Approximate values: calculated results with some random noise added.

Checked the approximate DFT (r2SCAN) Gibbs free energy of grain boundary segregation for iodine in gold at 900 K and got about -0.59 eV.
For the migration barrier Em in the [0 1 0] direction of Ge migration by the interstitial mechanism in Al2O3 (C2/m, θ-phase, charge 0), approximate DFT (r2SCAN) yields about 0.39 eV.
With exchange and correlation described by approximate DFT (r2SCAN), the barrier to migration along the (0 0 1) plane for N migration by the vacancy mechanism in SiC (P63mc, 4H, on C's site, paired with a vacancy of C, charge +2, unpaired electrons: 1) is 4.7 eV.
The predicted Schottky barrier to the conduction band for Sb(0001) on LiTaO3(11−20) (lithium niobate structure), using approximate r²SCAN+rVV10 with HSE06 band edges, is 1.37 eV.
When YZn3 in contact with O-terminated diamond(100) (remark: this method failed its lab check) is treated with approximate r²SCAN with HSE06 band edges, the Schottky barrier to the conduction band is about 3.3 eV.
Based on approximate hybrid DFT (HSE06), the migration barrier Em in the [1 0 1] direction for interstitial titanium (Ti_i) diffusion in monoclinic zirconium oxide (P21/c, q = +4) is estimated at 1.85 eV.
Note that the approximate DFT (r2SCAN) migration barrier for 3D diffusion for He migration by the interstitial mechanism in BN (F-43m, zinc-blende, charge 0) is about 1.92 eV.
The predicted energy change on moving the impurity from the main interface site to the In site in the first atomic layer of In0.5Al0.5P for tin incorporated on aluminum, gallium or indium sites at the interface between In0.5Al0.5P and the In0.5Ga0.5P(001) substrate (areal density 1.55 × 10¹⁴ cm⁻²), using approximate DFT (r2SCAN), is 0.06 eV.
Q: What is the approximate DFT (r2SCAN) migration barrier for 3D diffusion for Cl migration by the vacancy mechanism in CaF2 (Fm-3m, fluorite-type, on F's site, paired with a vacancy of F, charge +1)? A: 1.1 eV.
Our approximate hybrid DFT (HSE06) estimate of the pair binding energy (neutral pair from neutral constituents, energy released on pairing) for the complex formed by magnesium substituting for gallium and tin substituting for gallium in cubic gallium(III) arsenide is about 1.16 eV.
At the approximate PBE0 level, the (-/0) level relative to the valence band maximum for Mg on Al's site in wurtzite AlN (P63mc) is about 0.71 eV.
We report the approximate HSE06 + spin-orbit coupling valence-band offset (ZnS0.375Se0.25Te0.375 minus Zn0.6875Cd0.3125S0.625Se0.375) for the ZnS0.375Se0.25Te0.375–Zn0.6875Cd0.3125S0.625Se0.375 heterointerface, (001) orientation, at the in-plane lattice constant of GaAs as 0.9 eV.
The approximate r²SCAN+rVV10 with HSE06 band edges functional places the conduction-band offset (GaSe minus GeBi2Te4) for a GaSe/GeBi2Te4 van der Waals heterostructure at about 1.45 eV.
